We used a machine-learned model to estimate what the named method would give for every value below; these are not calculations or measurements. Some random noise has been added.

Our ML-estimated r2SCAN+rVV10 estimate of the relaxed work of separation (impurity left on the energetically preferred surface) for the Au(111)-on-C49-structured TiSi2(001) interface carrying a sheet density of 1.1e15 carbon atoms per cm² (remark: this method has passed no lab check, and failed one on pairs that react) is 1.9 J/m^2.
The ML-estimated HSE06 pairing energy (energy cost of separating the pair) for neutral pair from neutral constituents for a pair made of a Na interstitial and H at the O position in zircon-type hafnium silicate is about 3.2 eV.
For a single tungsten interstitial placed at the Pd-on-Si(110) interface (remark: an idealized interface), the ML-estimated r²SCAN dopant segregation energy (best interface site relative to the semiconductor interior, negative if the interface is preferred) is about -2.3 eV.
Applied to the F_O–Se_O pair in alpha-quartz SiO2 (P3_221), ML-estimated HSE06 gives the E_bind for neutral pair from neutral constituents (energy cost of separating the pair) as 0.0 eV.
Estimated segregation energy (best interface site versus semiconductor bulk, negative values favour pile-up) for the S_Ge substitutional defect in the interfacial region of Ru (hcp)/Ge(001) (remark: an idealized interface) (ML-estimated r²SCAN): -2.9 eV.
For the relaxed work of separation of Rh(001) deposited over 6.6 atoms of chlorine per square nanometre on LaScO3(100) (remark: not checked against measurements), ML-estimated r²SCAN yields about 0.26 J/m^2.
Q: What is the ML-estimated HSE06 binding energy (positive if they attract) (between neutral defects) for the Li_i–La_Si complex in zinc-blende SiGe (F-43m, an ordered alloy)? A: 2.07 eV.
For the Ag(i)–O(Ge) complex in zinc-blende Si0.5Ge0.5 (atomically ordered alloy), the ML-estimated HSE06 pair binding energy (isolated defects minus complex) for neutral defects is 1.98 eV.
The ML-estimated HSE06 data give the binding energy of the complex (isolated defects minus complex) for neutral defects for a N–W defect pair (Nᵢ–Wᵢ) in cubic BAs as 1.58 eV.
The predicted interfacial work of separation for Cr(110) on TiN(110) with manganese at a coverage of 0.33 ML trapped beneath the film (remark: not checked against measurements), using ML-estimated r²SCAN, is about 5.0 J/m^2.
The ML-estimated r²SCAN number for the impurity-modified work of separation of W(110) deposited over chlorine at a coverage of 0.17 ML on Sr-ended SrVO3(001) (remark: not checked against measurements) is 0.4 J/m^2.
For Li$_\text{Y}$-La$_\text{Y}$ in C-type Y$_{2}$O$_{3}$, the ML-estimated HSE06 pair binding energy (neutral pair from neutral constituents, energy cost of separating the pair) is 0.2 eV.
What does ML-estimated r2SCAN+rVV10 give for the relaxed separation energy per unit area of Co(0001) deposited over 2.7e14 atoms/cm² of chlorine on YOF(0001) (remark: this method failed a lab check: a work of adhesion's change between two substrates)? about 0.30 J/m^2.
For antimony substituting for Si at the interface between BaGe (relaxed from COD 2311050) and Si(111) (remark: an idealized interface), the ML-estimated r²SCAN segregation energy per dopant atom is about -0.9 eV.
